Neither calculated nor measured, every value below is a machine-learned model's estimate of what the named method would find. Some random noise has been added.

If you need the relaxed work of adhesion for the Ce(111)/PtCoO2(11-20) interface with a sheet density of 4.6e14 hydrogen atoms per cm² (remark: this method has passed no lab check, and failed one on pairs that react), ML-estimated r²SCAN+rVV10 gives 5.05 J/m^2.
The table lists the ML-estimated HSE06 incremental interstitial binding energy for the oxygen interstitial added to the dopant-decorated vacancy As4V in diamond cubic Si (remark: all defects neutral) as 1.0 eV.
Checked the ML-estimated HSE06 binding energy Eb (positive if bound) for neutral defects for a defect pair of interstitial Ru and interstitial Sc (Ru_i–Sc_i) in AlN and got about 1.1 eV.
Our ML-estimated HSE06 estimate of the binding energy (positive if they attract) (between neutral defects) for the H_N–W_B complex in zinc blende boron nitride is 2.7 eV.
In the ML-estimated r2SCAN description of the Rh(111)-on-α-cristobalite-type SiO2(111) interface carrying hydrogen at 13.3 atoms per nm² (remark: not checked against measurements), the relaxed interfacial work of separation is 0.10 J/m^2.
ML-estimated r2SCAN relaxed separation work for Zn(0001) on C-terminated WC(0001) with carbon at 0.44 monolayer coverage where the two meet (remark: not checked against measurements): about 0.8 J/m^2.
The ML-estimated r2SCAN data give the work of separation (relaxed separated slabs minus the joined interface, per unit area, with the impurity on its preferred side) for Si-terminated La2SiO5(010) coated with K(110), with 9.7 atoms/nm² of chlorine at the boundary (remark: not checked against measurements) as 0.6 J/m^2.
With the ML-estimated HSE06 functional, the E_bind (neutral defects, isolated defects minus complex) for a pair made of sulfur-site carbon and sodium at an interstitial site (C_S–Na_i) in molybdenite (molybdenum disulfide) (P63/mmc, hexagonal) works out to 1.7 eV.
For a system consisting of a single bismuth atom replacing Si at the boundary between Si(001) and a film of Rh2Ge (Co2Si type) (remark: an idealized interface), the ML-estimated r2SCAN dopant segregation energy (best interface site relative to the semiconductor interior, negative if the interface is preferred) is -1.4 eV.
Using ML-estimated HSE06, we find that the pairing energy (neutral pair from neutral constituents, positive = bound) for a complex of Mo-site Sn and interstitial Cl (Sn_Mo–Cl_i) in molybdenite (MoS2) (No. 194) is 0.6 eV.
